Estimates, from a fitted model

ML-estimated bandgap [electron-volts]:
KIn0.3Al0.7Te2, 2.1
Tb8Sb2Se15, 1.3
AlCeSb$_{2}$, 0.64
Ca3.08Dy0.92Bi3, 0.29
Rb$_{2}$GeBr$_{5.66}$I$_{0.34}$, 2.1
Y0.95Yb0.05SeF, 2.8
Li$_{0.95}$Cu$_{0.05}$InTe$_{2}$, 1.6
Hg$_{3}$Na$_{2}$S$_{8}$Ti$_{2}$, 2.1
O$_{6}$Se$_{2}$Te, 3.7
AgCoSe$_{2}$, 0.42
Ca$_{2}$Mn$_{2}$O$_{12}$SrTa$_{2}$, 2.1
Cs$_{3}$Ge$_{3}$KSe$_{8}$, 2.2
Al$_{5}$Ba$_{2}$InTe$_{11}$, 1.9
Se$_{0.95}$Te$_{0.05}$S, 2.1
Li2GeTe3, 0.78
C2/m AuS$_{0.5}$Te$_{0.5}$, 0.75
FeMnO$_{3}$, 1.5
CsPtS$_{6}$Ta, 1.5
Pb$_{0.7}$Ca$_{0.3}$WO$_{4}$, 3.8
AgPSe$_{4}$Zn, 2.1
B$_{4}$LaNd$_{3}$O$_{12}$, 6.1
Y2VCrO6, 1.8
Pb$_{0.4}$Tl$_{2.6}$VSe$_{4}$, 1.1
Rb$_{2}$VAgSe$_{3.94}$O$_{0.06}$, 1.4
Sr3B2N4, 3.5
AuCdCsSe$_{2}$, 2.4
CsMgS$_{3}$Yb, 2.8
CuKO$_{3}$Zr, 3.0
Ba$_{0.2}$Sr$_{0.8}$F$_{2}$, 10.5
Sn$_{0.29}$Te$_{0.35}$Pb$_{0.65}$Se$_{0.71}$, 0.15
I$\bar{4}$3m NbRb$_{3}$Se$_{4}$, 2.5
P6$_{3}$/mmc GaSe$_{0.33}$Te$_{0.67}$, 1.5